# Learned estimates of DFT results for possibly hypothetical materials (not first-principles results)

When N on Se's site in CsDySe4 in P2 is calculated with ML-DD-RSH-CAM (remark: further charges may be stable; 4f levels left out), the acceptor level (0/-) above E_v is 1.04 eV.
We ran ML-hybrid DFT (HSE06) on Ca on the Ac site (Ca_Ac) in CaAcPuO6 in P-31c (remark: further charges may be stable) and found that its acceptor level (0/-) above E_v is 0.65 eV.
When Cr on the Se site (Cr_Se) in Cr2Se3 in P-1 is calculated with ML-DD-RSH-CAM (remark: further charges may be stable), the acceptor level (0/-) above E_v is 0.74 eV.
We ran ML-r²SCAN with HSE06 band edges on Ga on Ge's site in Al2GeO4F2 in Pnma (remark: further charges may be stable) and found that its acceptor level (0/-) above E_v is 2.16 eV.
When a missing As atom (v_As) in Ba3Al2As4 in C2/c is calculated with ML-DD-RSH-CAM (remark: further charges may be stable), the acceptor level (0/-) above E_v is 1.46 eV.
We ran ML-DD-RSH-CAM on N on O's site in SrY2Si3O10 in P-1 (remark: further charges may be stable) and found that its acceptor level (0/-) above E_v is 4.30 eV.
When Ge on the S site (Ge_S) in Ba2GeS4 in Ama2 is calculated with ML-hybrid DFT (HSE06) (remark: further charges may be stable), the acceptor level (0/-) above E_v is 2.47 eV.
When F substituting for O (F_O) in CaAl2O4 in P21/c is calculated with ML-hybrid DFT (HSE06) (remark: further charges may be stable), the acceptor level (0/-) above E_v is 5.63 eV.
When F on S's site in As2S3 in P21/c is calculated with ML-hybrid DFT (HSE06) (remark: further charges may be stable), the acceptor level (0/-) above E_v is 2.01 eV.
When a missing Nb atom (v_Nb) in ScNbO4 in R-3m is calculated with ML-r²SCAN with HSE06 band edges (remark: further charges may be stable), the acceptor level (0/-) above E_v is 1.94 eV.
We ran ML-r²SCAN+rVV10 with HSE06 band edges on S substituting for F (S_F) in FrCuF3 in I4/mcm (remark: further charges may be stable) and found that its acceptor level (0/-) above E_v is 3.02 eV.
We ran ML-hybrid DFT (HSE06) on In substituting for Sn (In_Sn) in Sr2Sn in Pnma (remark: further charges may be stable) and found that its acceptor level (0/-) above E_v is 0.30 eV.
When C on S's site in AgInSeS in Cc is calculated with ML-DD-RSH-CAM (remark: further charges may be stable), the acceptor level (0/-) above E_v is 1.05 eV.
We ran ML-hybrid DFT (HSE06) on a missing Ti atom (v_Ti) in GaTiSbO6 in P-1 (remark: further charges may be stable) and found that its acceptor level (0/-) above E_v is 1.79 eV.
We ran ML-DD-RSH-CAM on a missing O atom (v_O) in Ba4Sr6Mn3As2O18 in Cc (remark: further charges may be stable) and found that its acceptor level (0/-) above E_v is 3.79 eV.
We ran ML-r²SCAN+rVV10 with HSE06 band edges on Mg on Te's site in Mg3TeSe2 in Cmc21 (remark: further charges may be stable) and found that its acceptor level (0/-) above E_v is 3.08 eV.